Neural-network predictions for real and hypothetical materials (not first-principles results).

When GaIn2Y3GeN2 [Pmmn] is calculated with ML-r2SCAN meta-GGA, the mean linear thermal expansion at 300 K is 12.4 ppm/K.

When Nb10La4H13N3 [P-6m2] is calculated with ML-r2SCAN meta-GGA, the mean linear thermal expansion at 300 K is 7.8 ppm/K.

We ran ML-r2SCAN, quasi-harmonic to first order on Al4CoSiNi [R-3m] and found that its mean linear thermal expansion at 300 K by r2SCAN is 9.6 10⁻⁶/K.

When Sc6Y5Ac3O21 [P1] is calculated with ML-r2SCAN, quasi-harmonic to first order, the mean linear thermal expansion at 300 K by r2SCAN is 8.6 10⁻⁶/K.

When Ni2Cu7 [Cmcm] is calculated with ML-r2SCAN, quasi-harmonic to first order, the mean linear thermal expansion at 300 K by r2SCAN is 14.0 10⁻⁶/K.

We ran ML-r2SCAN, quasi-harmonic to first order on Cu2Ga7Mg10Ca3 [Pm] and found that its mean linear thermal expansion at 300 K by r2SCAN is 18.4 10⁻⁶/K.

When Rh8Pd6Ni42Co7C [P1] is calculated with ML-r2SCAN meta-GGA, the mean linear thermal expansion at 300 K is 11.0 ppm/K.

When Au4SrSi2 [Cmmm] is calculated with ML-r2SCAN meta-GGA, the mean linear thermal expansion at 300 K is 17.9 ppm/K.

We ran ML-r2SCAN meta-GGA on Al3MnY2 [P63/mmc] and found that its mean linear thermal expansion at 300 K is 12.1 ppm/K.

When RhPtRu6 [P-6m2] is calculated with ML-r2SCAN meta-GGA, the mean linear thermal expansion at 300 K is 6.9 ppm/K.

When PdMn3Si [P212121] is calculated with ML-r2SCAN meta-GGA, the mean linear thermal expansion at 300 K is 14.2 ppm/K.

We ran ML-r2SCAN, quasi-harmonic to first order on NbInN2 [P63/mmc] and found that its mean linear thermal expansion at 300 K by r2SCAN is 7.9 10⁻⁶/K.

When TiPdO4 [C2/m] is calculated with ML-r2SCAN meta-GGA, the mean linear thermal expansion at 300 K is 5.1 ppm/K.

We ran ML-r2SCAN, quasi-harmonic to first order on Ga3In2Cr15Zn10Te16Se24 [R3] and found that its mean linear thermal expansion at 300 K by r2SCAN is 8.6 10⁻⁶/K.

When WNi3Cu2 [Amm2] is calculated with ML-r2SCAN meta-GGA, the mean linear thermal expansion at 300 K is 10.5 ppm/K.

When Pr4Rb5Si4O16F [I-4] is calculated with ML-r2SCAN, quasi-harmonic to first order, the mean linear thermal expansion at 300 K by r2SCAN is 10.6 10⁻⁶/K.